Rough figures, taken from calculations and perturbed at random

approximate HSE06 gives the Ni interstitial and In at a site normally held by Si on neighbouring sites in diamond cubic Si [Fd-3m] a +1/0 ionization level above the VBM of 0.28 eV.

approximate HSE06 predicts that nitrogen replacing an oxygen atom beside substitutional carbon on the oxygen sublattice in HfO2 [Pca21] (remark: C_O–N_O(+5) may not be converged) has a location of ε(+5/+3) above the valence band edge of 2.66 eV.

approximate HSE06 gives one C atom in place of a host Si atom and an interstitial H atom on neighbouring sites in 4H-SiC a E(0/-1) − E_VBM of 2.85 eV.

approximate HSE06 gives Si substituting for Zr next to one Ti atom in place of a host Zr atom in baddeleyite (ZrO2) a binding energy for all-neutral constituents of 0.47 eV.

approximate HSE06 gives F on O's site next to Sr on Hf's site in HfZrO4 [Pc] (an ordered alloy) (remark: the host may rearrange around F_O–Sr_Hf(+2); the host may rearrange around F_O–Sr_Hf(+1)) a ε(+2/+1) referenced to the valence band edge of 0.82 eV.

approximate HSE06 gives the P-on-Si substitution adjacent to the O monovacancy in α-quartz SiO2 (remark: the host may rearrange around P_Si–v_O(+2)) a +2/+1 transition level relative to the CBM (downward) of 7.08 eV.

approximate HSE06 gives the Li_Ga-Li_Ga complex in wurtzite GaN (remark: Li_Ga–Li_Ga(-4) may not be converged) a binding energy of the -4 complex of -1.74 eV.

approximate HSE06 predicts that the Ga_Al-Y_Al pair in 2H-AlN has a binding energy (positive if they attract) (Ga_Al(0) + Y_Al(0) → Ga_Al–Y_Al(0)) of 0.01 eV.

approximate HSE06 gives N at a S site beside substitutional C on the S sublattice in bulk 2H-WS2 (remark: C_S–N_S(-2) has its parts in two layers) a (-1/-2) level measured from the valence band maximum of 0.96 eV.

approximate HSE06 gives C on the O site paired with Zr substituting for In in bixbyite In2O3 [Ia-3] a pair binding energy (C_O(+2) + Zr_In(+1) + 3 e⁻ → C_O–Zr_In(0)) of -0.57 eV.

approximate HSE06 gives one W atom in place of a host Mo atom and the C-on-S substitution on neighbouring sites in bulk 2H-MoS2 a binding energy for E_F pinned at mid-gap of 0.18 eV.

approximate HSE06 gives a nearest-neighbor pair of N at an O site and In at a Ga site in beta-Ga2O3 (remark: In_Ga–N_O(+4) can rearrange into a lower defect; In_Ga–N_O(+4) has rearranged away from the named sites; In_Ga–N_O(+4) may not be converged; the host may rearrange around In_Ga–N_O(+4)) a +4/+1 charge-state transition energy above the VBM of 0.49 eV.

approximate HSE06 gives Al occupying one Y site paired with Hf occupying one Y site at nearest-neighbour distance in bixbyite Y2O3 a +2/+1 level below the conduction band minimum of 4.67 eV.

approximate HSE06 gives the Hf_Al-Zn_Al complex in corundum (Al2O3) a stabilization energy of the pair in Hf_Al(0) + Zn_Al(-1) → Hf_Al–Zn_Al(-1) of 0.53 eV.

approximate r2SCAN predicts that In_int in the +3 charge state in SnO2 [P42/mnm] (rutile) has a migration energy (along [0 0 1]) of 0.32 eV.

approximate HSE06 predicts that S(i)^0 in Ge [Fd-3m] (diamond-cubic) has a migration barrier (in all three dimensions) of 1.46 eV.